Machine-learning estimates, not calculations

film of cubic LiGa(110) on tetragonal CuGaS2(110) by ML-predicted r2SCAN+rVV10 (remark: this method failed a lab check: work of separation) => work of separation 1.08 J/m²
film of cubic PrPt2(111) on cubic Co2FeAl(100) by ML-predicted r2SCAN+rVV10 => work of separation 3.72 J/m²
C2/m TiO(201) on Pm-3m NbRh3(100) by ML-predicted r2SCAN+rVV10 => work of separation 3.59 J/m²
Pm-3m Cu3Au(100) on Pnnm NiSb2(010) by ML-predicted r2SCAN+rVV10 => work of separation 2.01 J/m²
I-4 ZnGa2Te4(100) on Pm-3m RbAu(100) by ML-predicted r2SCAN+rVV10 => work of separation 1.05 J/m²
film of hexagonal Ti3Al(10-10) on tetragonal LuPO4(110) by ML-predicted r2SCAN+rVV10 (remark: this method failed a lab check: work of separation) => work of separation 1.51 J/m²
B-terminated ReB2(0001)–Zn(0001) interface by ML-predicted r2SCAN+rVV10 (remark: this method has passed no lab check, and failed one on pairs that react) => work of separation 1.21 J/m²
film of hexagonal WC(11-20) on rhombohedral NaNO3(10-11) by ML-predicted r2SCAN+rVV10 (remark: this method failed a lab check: work of separation) => work of separation 0.86 J/m²
film of cubic Mo3Ga(110) on hexagonal Hf5Al3N(10-10) by ML-predicted r2SCAN+rVV10 => work of separation 4.27 J/m²
film of hexagonal PdTe(0001) on orthorhombic Cd2GeAs4(100) by ML-predicted r2SCAN+rVV10 (remark: this method failed a lab check: work of separation) => work of separation 1.26 J/m²
film of hexagonal SrCuAs(10-10) on cubic MgO(100) by ML-predicted r2SCAN+rVV10 => work of separation 0.66 J/m²
Pt(001) on MoN(0001) (δ-MoN structure) by ML-predicted r2SCAN+rVV10 (remark: this method has passed no lab check, and failed one on pairs that react) => work of separation 3.16 J/m²
film of cubic Au(110) on tetragonal V3B2(201) by ML-predicted r2SCAN+rVV10 => work of separation 3.26 J/m²
film of monoclinic Nb2Se(001) on monoclinic NbAs2(20-1) by ML-predicted r2SCAN+rVV10 => work of separation 1.86 J/m²
film of trigonal Ti6O(10-10) on hexagonal Ti2AlC(0001) by ML-predicted r2SCAN+rVV10 => work of separation 3.75 J/m²
film of orthorhombic ZrGe(110) on cubic Ba3SnO(110) by ML-predicted r2SCAN+rVV10 => work of separation 1.42 J/m²
film of hexagonal Ti(0001) on cubic SrCl2(111) by ML-predicted r2SCAN+rVV10 (remark: this method failed a lab check: work of separation) => work of separation 0.63 J/m²
film of hexagonal Hf(0001) on cubic TiIr3(111) by ML-predicted r2SCAN+rVV10 => work of separation 5.64 J/m²
film of cubic ScNi2(100) on orthorhombic P2O5(100) by ML-predicted r2SCAN+rVV10 (remark: this method failed a lab check: work of separation) => work of separation 0.93 J/m²
film of orthorhombic Nb3B4(001) on cubic HoTl(110) by ML-predicted r2SCAN+rVV10 => work of separation 3.42 J/m²
film of cubic GeTe(110) on rhombohedral CuAlO2(01-12) by ML-predicted r2SCAN+rVV10 => work of separation 0.64 J/m²
film of cubic Co(110) on tetragonal Mo3B2(201) by ML-predicted r2SCAN+rVV10 => work of separation 4.71 J/m²
film of tetragonal Y2BiO2(103) on tetragonal Ti5Te4(110) by ML-predicted r2SCAN+rVV10 => work of separation 0.77 J/m²
graphite-type C(0001)–Al(001) interface by ML-predicted r2SCAN+rVV10 (remark: this method failed its lab check) => work of separation 0.33 J/m²